Estimated by a model fitted to DFT

We ran estimated HSE06 on a pair made of calcium on the silicon site and sulfur on the oxygen site in α-quartz SiO2 and found that its pairing energy (energy cost of separating the pair) for Ca_Si (q = 0) + S_O (q = 0) → (Ca_Si–S_O) (q = 0) is 3.74 eV.

We ran estimated HSE06 on a pair made of manganese at an interstitial site and sodium at an interstitial site in β-Ga2O3 in C2/m and found that its pairing energy (energy cost of separating the pair) for Mn_i (q = +1) + Na_i (q = +1) → (Mn_i–Na_i) (q = +2) is -0.19 eV.

When Cl on N's site next to F on N's site in wurtzite GaN in P63mc is calculated with estimated HSE06, the pairing energy (energy cost of separating the pair) for Cl_N (q = 0) + F_N (q = 0) → (Cl_N–F_N) (q = 0) is 0.82 eV.

We ran ML-estimated HSE06 on a pair made of beryllium on the indium site and scandium on the indium site in bixbyite In2O3 and found that its pairing energy (energy cost of separating the pair) for EF at midgap is 0.08 eV.

We ran ML-predicted HSE06 on a pair made of nitrogen on the oxygen site and sulfur on the oxygen site in monoclinic ZrO2 in P21/c and found that its pairing energy (energy cost of separating the pair) for N_O (q = +3) + S_O (q = +2) → (N_O–S_O) (q = +5) is 1.39 eV.

When a pair made of molybdenum on the zinc site and nitrogen on the oxygen site in zincite (ZnO) is calculated with ML-estimated HSE06, the pairing energy (energy cost of separating the pair) for EF at the CBM is 1.13 eV.

When a pair made of a substitutional silver impurity and a substitutional oxygen impurity in diamond cubic Si is calculated with estimated HSE06, the pairing energy (energy cost of separating the pair) for EF at the CBM is 2.39 eV.

We ran ML-HSE06 on a pair made of oxygen on the carbon site and titanium on the carbon site in 4H-SiC and found that its pairing energy (energy cost of separating the pair) for O_C (q = 0) + Ti_C (q = 0) → (O_C–Ti_C) (q = 0) is 1.31 eV.